Estimates from a network trained on simulations (not first-principles results):

With ML-r2SCAN+rVV10, we obtain for Rb12Cu4CdNi6Te24 (C2) a predicted bandgap of 0.31 eV.

Calculations on a film of rhombohedral Ti5Al2C3 (0001) on rhombohedral RbPrSe2 (0001) with ML-r2SCAN+rVV10 (remark: this method failed a lab check) yield a W_sep of 0.26 J m-2.

With ML-r²SCAN, we obtain for amorphous Si85La15 oxynitride with 27% N (remark: a learned potential made the glass) an energy of formation of -2.46 eV per atom.

Calculations on the neutral As vacancy in ordered MgSb0.25As0.75 (P-43m) (As-rich) with ML-r2SCAN+rVV10 yield a formation enthalpy of 2.02 eV.

With ML-r²SCAN, we obtain for K3EuV2O8 (P21/m) a conduction-band effective mass of 34 m₀.

Calculations on a La5MnAl10Co2(102) slab (Pm) with ML-r²SCAN yield a workfunction of 3.43 eV.

With ML-r²SCAN, we obtain for LiScHf4Te15O39 (P1) a predicted bandgap of 3.18 eV.

With ML-r2SCAN+rVV10, we obtain for the neutral Cu vacancy in Na2CuSbS3 (P21/c) (Cu-rich) a formation enthalpy of 0.63 eV.

With ML-r2SCAN+rVV10 with HSE06 band edges, we obtain for a hexagonal WC (10-10) contact on orthorhombic Ca2SnO4 (101) (remark: this method failed a lab check) a Schottky barrier to the conduction band of 1.28 eV.

Calculations on a Ce5Pb3Se(11-22) slab (P63/mcm) with ML-LDA yield a workfunction of 3.46 eV.

Calculations on a single Cu ↔ Pt site swap in Ba3Y2Cu2PtO10 (C2/m) (charge: 0) with ML-r²SCAN yield a formation energy of a pair of neighbouring anti-site defects of 1.27 eV.

Calculations on the (010) surface of ZrTi5O12 (Cm) with ML-r²SCAN yield a specific surface energy of 0.99 J m-2.

With ML-r²SCAN, we obtain for Ni81Ca19 amorphous alloy (remark: a learned potential made the glass) a mass density of 6.53 g/cm^3.

Calculations on Mg4RhAg3 (P4/mmm) with ML-HSE yield a predicted bandgap of 0.00 eV.

Calculations on crystalline IrNb on SiO2 with ML-r²SCAN (remark: a learned potential made the glass) yield a rigid work of separation of 2.35 J m-2.

Calculations on Ca vacancy in CaSeO4 (Cmcm) (in the growth that favours it most) with ML-r2SCAN with HSE06 band edges (remark: further charges may be stable) yield a defect formation enthalpy with the Fermi energy at midgap of 1.95 eV.

Calculations on Ba5B4TeO14 (P4/mnc) with ML-r²SCAN yield a conduction-band effective mass of 1.08 m₀.

With ML-r2SCAN+rVV10, we obtain for a Pd2PtZn(104) slab (P4/mmm) a workfunction of 5.12 eV.

With ML-r²SCAN, we obtain for MgPt3B (Pm-3m) a bulk modulus B_0 of 197 GPa.

Calculations on a Be2ZnAl(103) slab (P4/mmm) with ML-r²SCAN yield a workfunction of 4.41 eV.

With ML-r2SCAN+rVV10, we obtain for NH4H2AsO3 (P21/c) an effective mass of holes of 6.5 m₀.

Calculations on Cl incorporated on the O sublattice in ScTaO4 (scandium tantalate) (P2/c) (in the growth that favours it most) with ML-r2SCAN with HSE06 band edges (remark: further charges may be stable) yield a defect formation enthalpy with the Fermi energy at midgap of 0.86 eV.

Calculations on Pt3Sn(111) on Sc2Si2O7(110) (thortveitite structure) with ML-r2SCAN+rVV10 with HSE06 band edges yield a Schottky barrier to the conduction band of 2.49 eV.

With ML-r2SCAN with HSE06 band edges, we obtain for the W2B/AlGaN2 (10-10) interface (remark: this method failed a lab check) a Schottky barrier to the conduction band of 1.55 eV.